Formula; Space group; System; Functional; Remark; Result
MnYbNCl; No. 160; -; ML-r2SCAN meta-GGA; -; estimated band gap 0.0 eV
N4C3; Pm-3m; (100) surface; ML-r2SCAN meta-GGA; -; surface energy 0.1 J m⁻²
a-(In2O3)0.31(Ga2O3)0.24(SnO2)0.357(ZnO)0.093; -; -; ML-r²SCAN+rVV10; a learned potential made the glass; formation energy -1.8 eV atom⁻¹
SrP (10-10)/CdTe (110) junction; -; -; ML-r²SCAN+rVV10 with HSE06 band edges; -; valence band step from CdTe to SrP 0.6 eV
Mo2Zn; P21/m; -; ML-r2SCAN meta-GGA; -; bulk modulus 203 GPa
MgBe2Se3; Fdd2; interstitial Mg; ML-r²SCAN with HSE06 band edges; further charges may be stable; acceptor ionization energy (0/-1) 3.4 eV
AgLaOS (001) covered by SrPd2 (110); -; -; ML-r²SCAN+rVV10; this method failed a lab check; work of separation 2.2 J m⁻²
MgXe7I8F56; No. 12; (130) facet; ML-r²SCAN+rVV10; -; surface energy 0.2 J m⁻²
VCo2Ga/GaN (10-10) Schottky junction; -; -; ML-r²SCAN with HSE06 band edges; this method failed a lab check; electron injection barrier 0.8 eV
C6H6N10O10; P21/c; -; ML-HSE06 hybrid DFT; -; estimated band gap 3.8 eV
Na3Ca2PaO6; P21; -; ML-HSE06 hybrid DFT; -; electronic part of the relative permittivity (ε_el) 3.1
a-(SiO2)0.46(TiO2)0.28(MgO)0.26; -; -; ML-HSE06 hybrid DFT; a learned potential made the glass; estimated band gap E_g including band-tail states 4.4 eV
Mg3AuSe8; No. 12; -; ML-r²SCAN+rVV10; -; estimated band gap 0.0 eV
CdZr electrode on a-HfO2; -; -; ML-r2SCAN meta-GGA; "a learned potential made the glass; this method failed a lab check"; effective metal work function 3.5 eV
a-Pb0.52La0.48O1.013N0.151; -; -; ML-r²SCAN with HSE06's shift; "a learned potential made the glass; this method failed a lab check"; estimated Tauc gap 2.6 eV
Li6SnGeSb6Te14; R3; -; ML-r2SCAN meta-GGA; -; modulus of rigidity 17 GPa
Zr2PaGa6Te3; No. 1; -; ML-r2SCAN meta-GGA; -; bulk modulus 73 GPa
amorphous Si28Sb38Se34; -; -; ML-r²SCAN+rVV10; a learned potential made the glass; formation energy -0.1 eV atom⁻¹
a-(SiO2)0.424(BaO)0.4(B2O3)0.176; -; -; ML-r²SCAN with HSE06's shift; "a learned potential made the glass; this method failed a lab check"; estimated Tauc gap 6.3 eV
Y4InSb2Pd14Rh2; No. 1; -; ML-r2SCAN meta-GGA; -; plasma frequency 2.6 eV
Y8In7SbO24; No. 2; -; ML-r2SCAN meta-GGA; -; m_h* 4 m0
Ga0.6875In0.3125As/Ge heterojunction, coherently strained to (110)-oriented GaAs; -; -; ML-HSE06 with spin–orbit coupling; this method failed a lab check; conduction band step from In0.3125Ga0.6875As to Ge 0.2 eV
WFeSi3B; No. 191; -; ML-DFT (PBEsol); -; intrinsic resistivity at 300 K 29 μΩ·cm
BaF2; Pnma; S on F's site; ML-HSE06 hybrid DFT; further charges may be stable; acceptor ionization energy (0/-1) 4.4 eV